{"compound": "CsBe₂InF₈", "space_group": "#12", "method": "ML-r²SCAN", "high-frequency dielectric constant ε_∞ (r2SCAN)": 2.0}